Surrogate-model predictions

monoclinic HfO2 (space group P21/c), lithium-carbon pair (Li_{Hf}–C_{O}); ML-DFT-HSE06; pair binding energy for (C_{O}-Li_{Hf})^2- formed from C_{O}^1+ + Li_{Hf}^3- (positive if bound) 1.74 eV
alpha-Al2O3, yttrium-niobium pair (Y_{Al}–Nb_{Al}); ML-predicted DFT-HSE06; pair binding energy for (Nb_{Al}-Y_{Al})^2- formed from Nb_{Al}^2- + Y_{Al}^0 (positive if bound) 0.77 eV
4H-SiC (space group P63mc), germanium-arsenic pair (Ge_{C}–As_{C}); ML-DFT-HSE06; pair binding energy for (As_{C}-Ge_{C})^2+ formed from As_{C}^1+ + Ge_{C}^1+ (positive if bound) -0.32 eV
diamond cubic Si (space group Fd-3m), chlorine-indium pair (Cl_{i}–In_{Si}); ML-DFT-HSE06; pair binding energy for (In_{Si}-Cl_{i})^0 formed from In_{Si}^1- + Cl_{i}^1+ (positive if bound) 0.73 eV
alpha-GaN, lithium-fluorine pair (Li_{i}–F_{N}); ML-DFT-HSE06; pair binding energy for (F_{N}-Li_{i})^1+ formed from F_{N}^0 + Li_{i}^1+ (positive if bound) 0.44 eV
zinc-blende InP (space group F-43m), S on P's site next to interstitial Cr; surrogate DFT-HSE06; pair binding energy for (S_{P}-Cr_{i})^1+ formed from S_{P}^1+ + Cr_{i}^0 (positive if bound) 0.13 eV
monoclinic InGaZnO4 (space group P2/m), niobium-lithium pair (Nb_{Ga}–Li_{Zn}), ordered arrangement of the alloy atoms; ML-predicted DFT-HSE06; pair binding energy for (Li_{Zn}-Nb_{Ga})^1+ formed from Li_{Zn}^1- + Nb_{Ga}^2+ (positive if bound) 0.88 eV